# Output of a DFT surrogate for known or invented materials

| compound | space group | method | reflectance at 450 nm [%] |
|---|---|---|---|
| AgAuHg | Ama2 | ML-r²SCAN+rVV10 | 63.8 |
| Ba₄Li₂YGa₈ | P4/mmm | ML-r²SCAN | 58.0 |
| La₃Ag₂Sn₄ | C2/m | ML-r²SCAN | 47.3 |
| Sc₇Cu₂Te₂ | Imm2 | ML-r²SCAN | 38.0 |
| YAu | Pm3̄m | ML-r²SCAN | 30.3 |
| K2F | P-3m1 | ML-r²SCAN | 20.5 |
| LaScS2 | R-3m | ML-r²SCAN | 16.1 |
| MgMoAu₂ | P4/mmm | ML-r²SCAN | 59.8 |
| CaLaGa₈B₂ | P6/mmm | ML-r²SCAN | 65.9 |
| NiIrSi2 | Pmn21 | ML-r²SCAN | 45.4 |
| Ni₂OsS₆ | P3̄1m | ML-r²SCAN+rVV10 | 47.6 |
| Ti2MnV6Ir5Pd8 | I4mm | ML-r²SCAN | 59.1 |
| CoSi₂Ni₅B₄Ru₄ | Pmn2₁ | ML-r²SCAN | 49.8 |
| Zn2In2GaSn | P-1 | ML-r²SCAN | 85.1 |
| CdAl₆Sb₂ | P6̄2m | ML-r²SCAN+rVV10 | 77.3 |
| Y₂NiIrIn₄ | Amm2 | ML-r²SCAN | 49.0 |
| Sr₈Sc₁₈Si₄As₃Ir₅ | P3m1 | ML-r²SCAN | 40.5 |
| NiRh₄Cu₂Ge | P4/mmm | ML-r²SCAN | 58.4 |
| Ir₈AuTe₂ | P3₂21 | ML-r²SCAN | 60.7 |
| Sc₅Au₄Zn | P4/mmm | ML-r²SCAN | 32.4 |
| YCo5Ga2 | I4/mmm | ML-r²SCAN | 51.4 |
| Mg4Zr3GeCN3 | I4/mmm | ML-r²SCAN | 37.3 |
| SrIrAl₅ | P4/mmm | ML-r²SCAN | 50.8 |
| Ti₃ZnPt | Cmcm | ML-r²SCAN | 51.4 |